Properties predicted by machine learning for real and hypothetical materials:

1L arsenene on an Ag (110) electrode by ML-r2SCAN+rVV10 => unrelaxed work of separation W_sep 0.84 J/m²
1L GaSe on an IrO2 (110) electrode by ML-r2SCAN+rVV10 => unrelaxed work of separation W_sep 0.42 J/m²
1L SnSe on a Sb (01-12) electrode by ML-r2SCAN+rVV10 => unrelaxed work of separation W_sep 0.46 J/m²
1L phosphorene on a TaN (110) electrode by ML-r2SCAN+rVV10 => unrelaxed work of separation W_sep 3.23 J/m²
monolayer MoSSe (S side down) on ZrSiTe by ML-r2SCAN+rVV10 => unrelaxed work of separation W_sep 0.29 J/m²
1L GaTe on a TaC (100) electrode by ML-r2SCAN+rVV10 => unrelaxed work of separation W_sep 0.56 J/m²
1L MoSSe (Se side down) on a HfTe2 electrode by ML-r2SCAN+rVV10 => unrelaxed work of separation W_sep 0.26 J/m²
1L PtS2 on a HfSiS electrode by ML-r2SCAN+rVV10 => unrelaxed work of separation W_sep 0.28 J/m²
1L PtSe2 on a Fe (100) electrode by ML-r2SCAN+rVV10 => unrelaxed work of separation W_sep 2.42 J/m²
monolayer Sb2Te3 on HfN(100) by ML-r2SCAN+rVV10 => unrelaxed work of separation W_sep 1.57 J/m²
1L ZrSe2 on a Sb (01-12) electrode by ML-r2SCAN+rVV10 => unrelaxed work of separation W_sep 0.36 J/m²
1L SnS on a TaSe2 electrode by ML-r2SCAN+rVV10 => unrelaxed work of separation W_sep 0.38 J/m²
1L SnS on a CoSi2 (111) electrode by ML-r2SCAN+rVV10 => unrelaxed work of separation W_sep 0.79 J/m²
monolayer Sb2Te3 on Cd(0001) by ML-r2SCAN+rVV10 => unrelaxed work of separation W_sep 0.49 J/m²
monolayer BiOI on Pt3Sn(111) by ML-r2SCAN+rVV10 => unrelaxed work of separation W_sep 0.38 J/m²
1L SnS on a VN (100) electrode by ML-r2SCAN+rVV10 => unrelaxed work of separation W_sep 0.66 J/m²